Surrogate-model predictions

Formula & Symmetry & System & Method & Result \\
\hline
HfO2 & Pca21 & F on O's site next to Sn on Hf's site & ML-HSE06 & complex binding energy (E_F = E_v + E_g/2, isolated defects minus complex) 0.13 eV \\
4H-SiC & P6_3mc, No. 186 & arsenic diffusing interstitially, q=+1 & ML-estimated r²SCAN & migration barrier 2.53 eV \\